Rough figures, taken from calculations and perturbed at random

{"compound": "α-Al2O3", "system": "nearest-neighbour pair of the V_Al defect and Hf occupying one Al site", "method": "approximate HSE06", "remark": "v_Al can rearrange into a lower defect", "binding energy (positive if they attract) (Hf_Al(+1) + v_Al(-2) → Hf_Al–v_Al(-1)) [eV]": 1.49}
{"compound": "4H-SiC", "system": "substitutional boron on the silicon sublattice next to interstitial oxygen", "method": "approximate HSE06", "remark": "B_Si–O_i can rearrange into a lower defect", "energy lowering upon pairing, B_Si(-1) + O_i(0) → B_Si–O_i(-1) [eV]": 0.74}
{"compound": "InGaZnO4", "space_group": "P2/m", "system": "Sn in place of one In atom next to a W atom occupying an In site, an ordered alloy", "method": "approximate HSE06", "remark": "Sn_In–W_In(+4) may not be converged", "distance of the +4/+3 level below the conduction band [eV]": 1.53}
{"compound": "wurtzite GaN", "system": "oxygen atom occupying a nitrogen site next to oxygen replacing a nitrogen atom", "method": "approximate HSE06", "defect-pair binding energy for O_N(+1) + O_N(+1) + 2 e⁻ → O_N–O_N(0) [eV]": -0.34}
{"compound": "silicon", "system": "first-neighbour pair formed by Zn substituting for Si and an extra Fe atom between lattice sites", "method": "approximate HSE06", "fixed-charge binding energy (q = 0) [eV]": 1.63}
{"compound": "α-quartz SiO2", "system": "Ge in place of one Si atom paired with a F_i interstitial", "method": "approximate HSE06", "remark": "Ge_Si–F_i can rearrange into a lower defect; F_i can rearrange into a lower defect", "binding energy for Ge_Si(0) + F_i(0) → Ge_Si–F_i(0) [eV]": -0.06}
{"compound": "monoclinic HfO2", "system": "Sr substituting for Hf next to Ta at a Hf site", "method": "approximate HSE06", "ε(0/-1) measured down from the conduction band edge [eV]": 5.4}
{"compound": "HfZrO4", "space_group": "Pc", "system": "nearest-neighbour configuration of the Y-on-Zr substitution and Ga substituting for Hf, an ordered alloy", "method": "approximate HSE06", "remark": "the host may rearrange around Ga_Hf–Y_Zr(+2); the host may rearrange around Ga_Hf(+1); the host may rearrange around Y_Zr(+1)", "binding energy (attraction positive) for Ga_Hf(+1) + Y_Zr(+1) → Ga_Hf–Y_Zr(+2) [eV]": 1.54}
{"compound": "rock-salt MgO", "system": "0 state of Ti on Mg moving with a neighbouring V_Mg", "method": "approximate r2SCAN", "migration enthalpy (in all three dimensions) [eV]": 3.11}
{"compound": "wurtzite AlN", "system": "Mg_Al substitutional defect and one Li atom in place of a host Al atom side by side", "method": "approximate HSE06", "pair binding energy at total charge -3 [eV]": -0.93}
{"compound": "β-Ga2O3", "system": "nearest-neighbor pair of an extra, interstitial lithium atom and nitrogen at an oxygen site", "method": "approximate HSE06", "neutral-state association energy [eV]": 1.96}
{"compound": "rutile GeO2", "system": "Si substituting for Ge next to substitutional F on the O site", "method": "approximate HSE06", "binding energy with the Fermi level at the valence band's top [eV]": 0.13}